Wherever a method is named below, the value is a machine-learned estimate of what it would give, not a calculation or measurement. Some random noise has been added.

The interfacial segregation energy (energy at the preferred interface site, taking the semiconductor interior as zero) obtained with surrogate r²SCAN for an extra nickel atom between lattice sites at the Mo3Ga/Si(110) interface (remark: an idealized interface) is about -2.1 eV.
In this work, the best-site segregation energy (interface minus semiconductor interior) for the WGe2/Si(001) interface with aluminum at a site normally held by Si (remark: an idealized interface) at the surrogate r²SCAN level is -1.4 eV.
Estimated segregation energy (final minus initial energy as the dopant leaves the semiconductor interior for the best interface site) for interstitial vanadium at the boundary between Si(111) and a film of Mg2La (remark: an idealized interface) (surrogate r²SCAN): -2.1 eV.
The interfacial segregation energy (energy at the preferred interface site, taking the semiconductor interior as zero) that surrogate r²SCAN assigns to tin on a host lattice site at the interface between LaSi (FeB type) and SiGe(001) (remark: an idealized interface) is -0.4 eV.
Entry for an interstitial boron atom at the buried interface of Cr3Si-covered Si(110) (remark: an idealized interface): surrogate r²SCAN interface segregation energy (referenced to the dopant inside the semiconductor, negative if the best interface site attracts it) = -3.66 eV.
Applied to interstitial hydrogen at the interface that Si(111) forms with ZrGe (FeB type) (remark: an idealized interface), surrogate r²SCAN gives the segregation energy (minimum dopant energy over interface sites minus its energy within the semiconductor) as -1.1 eV.
For the Bi_Si substitutional defect at the interface that Si(001) forms with Ti (remark: an idealized interface), the bulk-to-interface segregation energy at the surrogate r²SCAN level of theory is -1.4 eV.
The interface segregation energy (lowest-energy interface site minus semiconductor bulk site) that surrogate r²SCAN assigns to the a-Ca0.8Ge0.2O1.2/SiGe(001) interface with one chromium atom in an interstitial position (remark: an idealized interface; a learned potential made the glass) is -1.7 eV.
Our surrogate r²SCAN estimate of the interfacial segregation energy (energy at the preferred interface site, taking the semiconductor interior as zero) for antimony substituting for Si at the boundary between Si(111) and a film of TiAl (L10) (remark: an idealized interface) is -0.6 eV.
For the silver interstitial placed at the Pd3Sn (relaxed from COD 9004160)-on-SiGe(001) interface (remark: an idealized interface), the surrogate r²SCAN segregation energy (dopant energy at the best interface site minus that inside the semiconductor) is about -1.48 eV.
In surrogate r²SCAN, the segregation energy per dopant atom associated with the hydrogen interstitial at the Si(001) face beneath a layer of Mo3Ga (remark: an idealized interface) is about -1.3 eV.
Surrogate r²SCAN puts the segregation energy per atom (most stable interface position minus a position inside the semiconductor) for a substitutional tellurium atom located at the Si(001)/BeAu (relaxed from COD 1510595) boundary (remark: an idealized interface) at -1.7 eV.
Density functional theory with surrogate r²SCAN puts the segregation energy per atom (most stable interface position minus a position inside the semiconductor) for the nickel interstitial located at the Si(001)/YB2 boundary (remark: an idealized interface) at -1.74 eV.
Surrogate r²SCAN predicts the dopant segregation energy (positive if the dopant prefers the semiconductor interior to every interface site) for the C_Si substitutional defect at the SiGe(001) face beneath a layer of a-SrO (remark: an idealized interface; a learned potential made the glass) to be -1.0 eV.
Entry for the Al_i defect at an interface site in the ScNi2Ga/Si(111) stack (remark: an idealized interface): surrogate r²SCAN bulk-to-interface segregation energy = about -2.2 eV.
The surrogate r²SCAN value of the segregation energy per dopant atom for interstitial vanadium at the boundary between Ge(111) and a film of Ir2Si (remark: an idealized interface) is -3.06 eV.
For the segregation energy (energy change on moving the dopant from inside the semiconductor to its most stable interface site) of a single hafnium interstitial at the boundary between Si(110) and a film of Be (remark: an idealized interface), surrogate r²SCAN yields -2.8 eV.
Turning to the S_Ge substitutional defect at an interface site in the Rh/Ge(110) stack (remark: an idealized interface), the surrogate r²SCAN segregation energy (best interface site versus semiconductor bulk, negative values favour pile-up) amounts to -2.82 eV.
